Machine-learning estimates, not calculations

θ-alumina, v_Al-mediated Ag_Al diffusion, -5 charge state | estimated DFT-r2SCAN | migration barrier: 2.25 eV
SiC (F-43m), Cr migration by the interstitial mechanism, 3C, charge 0 | surrogate DFT-HSE06 | migration barrier: 3.3 eV
rutile germanium dioxide, P diffusing interstitially, +1 charge state | ML-DFT-HSE06 | migration barrier: 1.68 eV